## Nb2CoSr3O9 [P-3m1]
ML-r²SCAN+U results
phonon free energy at 298 K: 23 meV atom⁻¹

## Ti12ScCuO26 [C2/m]
ML-r²SCAN+U results
phonon free energy at 50 K: 71.6 meV atom⁻¹

## Co2Mn2Cr2Si5 [Ibam]
ML-DFT (PBEsol) results
total magnetic moment per atom: 0.001 μ_B/atom

## PdBr4 [C2/c]
ML-r²SCAN with spin–orbit coupling results
VB spin splitting: 0.00 meV

## Au2IrY8 [C2]
ML-r2SCAN meta-GGA results
P(E_F): 20 %

## ScAsS3 [R3m]
ML-r²SCAN+rVV10 results
estimated lowest direct bandgap including spin-orbit interaction: 1.44 eV

## Zn3RhNi2 [P-3m1]
ML-r2SCAN meta-GGA results
R at λ = 550 nm: 57.8 %

## TiAl3Fe2CuIr [R3m]
ML-r2SCAN meta-GGA results
ν: 0.261

## Cs2HgC2O6 [C2/m]
ML-r2SCAN meta-GGA results
r2SCAN-calculated gap in the absence of spin-orbit effects: 1.47 eV

## PtAg2Cd2AlF13 [P-1]
ML-r2SCAN meta-GGA results
largest ω_LO among the polar modes: 688 cm^-1

## In5Rh2Y [Immm]
ML-r2SCAN meta-GGA results
ν: 0.370

## Bi4Ra3O9 [R3]
ML-r2SCAN meta-GGA results
phonon free energy at 600 K: -157 meV atom⁻¹

## Rb3InRu2O8 [Cm]
ML-r2SCAN meta-GGA results
phonon band center: 290 cm^-1

## Sb2O3(SO4)2 [R32]
ML-r²SCAN with spin–orbit coupling results
VB spin splitting: 0.05 meV

## CsS(011) with a SrZn2P2(10-11) overlayer
ML-r²SCAN+rVV10 results
interface dipole barrier: 1.88 eV

## LaGeSi [Cmcm]
ML-r2SCAN meta-GGA results
imaginary part of the dielectric constant due to interband transitions at 1.5 eV: 19.8

## Ca2PuLaAs2O2 [P4mm]
ML-r2SCAN meta-GGA results
density-of-states mass m_d* for holes: 3.18 m₀

## TlSbS [Cm]
ML-r²SCAN+rVV10 results
θ_D: 150 K

## AuPt4FeGaAl [Pmmm]
ML-r2SCAN meta-GGA results
spin polarisation of the current: 39 %

## Fe3AgO4 [P42/mnm]
ML-r2SCAN meta-GGA results
maximum local magnetic moment: 3.54 Bohr magnetons

## MgYCa [I4mm]
ML-r2SCAN meta-GGA results
imaginary part of the dielectric constant due to interband transitions at 5 eV: 3.29

## PbMoNi2Ga2Cr2O12 [P4122]
ML-r²SCAN+U shifted to the HSE06 gap results
estimated absorption onset relative to the band gap: 0.116 eV

## Ni4Y3Ge4 [Immm]
ML-r2SCAN meta-GGA results
R at λ = 650 nm: 49.4 %

## AgZn4NaCs2Te2Se2 [Cm]
ML-r²SCAN+rVV10 results
energy spacing of the two uppermost valence bands: 0.464 eV